crystal & symmetry & functional & reflectance (650 nm) [%] \\
\hline
Sc6SiTe5 & C2/m & ML-r²SCAN & 30.0 \\
AuPtNiP & F-43m & ML-r²SCAN & 51.4 \\
CaNi$_{2}$IrTa & P4/mmm, no. 123 & ML-r²SCAN & 53.1 \\
Ni$_{9}$Al$_{2}$S & P4/mmm, no. 123 & ML-r²SCAN & 67.8 \\
Sc3IrAl3Si2 & P-62m & ML-r²SCAN & 49.5 \\
Ca5Al6Zn3Cu4Ge2 & Pmmm & ML-r²SCAN & 55.8 \\
LaScNi$_{2}$ & Amm2, no. 38 & ML-r²SCAN & 54.9 \\
Ti$_{6}$NbMn$_{5}$ & Immm, no. 71 & ML-r²SCAN & 50.1 \\
Ag$_{4}$AuAl & Cmmm, no. 65 & ML-r²SCAN & 86.5 \\
Cu$_{5}$Ge & Cmmm, no. 65 & ML-r²SCAN & 77.6 \\
HfV$_{2}$ReSi$_{5}$ & I4mm, no. 107 & ML-r²SCAN & 48.7 \\
Sc3CuO & Pm-3m & ML-r²SCAN & 48.1 \\
Mn$_{3}$Ir & R$\bar{3}$m, no. 166 & ML-r²SCAN & 55.2 \\
Ti$_{2}$Pd$_{2}$GaAl & P$\bar{6}$m2, no. 187 & ML-r²SCAN & 57.6 \\
BaZrAu$_{5}$Si$_{2}$ & P4/mmm, no. 123 & ML-r²SCAN & 50.7 \\
Ti$_{3}$MnCo$_{4}$ & P4/mmm, no. 123 & ML-r²SCAN & 51.0 \\
Nb2Ta3Pt4 & P-3m1 & ML-r²SCAN & 61.2 \\
Hf3Zr8GeRu3Rh9 & Immm & ML-r²SCAN & 51.4 \\
SeAs & P$\bar{3}$m1, no. 164 & ML-r²SCAN & 57.0 \\
Ir$_{6}$InAl & R3m, no. 160 & ML-r²SCAN & 63.3 \\
MgNi6Sn6 & P6/mmm & ML-r²SCAN & 53.1 \\
Co$_{5}$CuGe$_{4}$Pt$_{6}$ & Cmmm, no. 65 & ML-r²SCAN & 57.1 \\
YZn2Co2SnW2 & P4/mmm & ML-r²SCAN & 54.7 \\
LuTaOs$_{2}$ & Fm$\bar{3}$m, no. 225 & ML-r²SCAN & 54.6 \\
Ca$_{3}$Ag$_{4}$Ga$_{4}$ & Immm, no. 71 & ML-r²SCAN & 72.2 \\
Ba8Sn3Ru3Rh2 & C2 & ML-r²SCAN & 47.0 \\
GaCoBC & P4/nmm & ML-r²SCAN & 51.6 \\
Sc6AlCo3PdRu2 & I4/m & ML-r²SCAN & 50.6 \\
YScPd$_{4}$Ru$_{3}$Rh$_{3}$ & P$\bar{3}$m1, no. 164 & ML-r²SCAN & 67.4 \\
Hf$_{5}$In$_{2}$B$_{8}$ & C2/m, no. 12 & ML-r²SCAN & 51.9 \\
Ca$_{7}$Y$_{7}$Ga$_{4}$NiPd & P3m1, no. 156 & ML-r²SCAN & 54.7 \\
Ta$_{2}$IrSi$_{2}$ & C2/m, no. 12 & ML-r²SCAN & 53.2 \\